| compound | symmetry | method | long-wavelength index of refraction |
|---|---|---|---|
| monoclinic In1 K1 O6 Ti2 | C2/c | ML-r2SCAN shifted to the HSE06 gap | 1.9 |
| orthorhombic Ba1 Cr1 La2 O5 | Immm | ML-r2SCAN+U shifted to the HSE06 gap | 2.1 |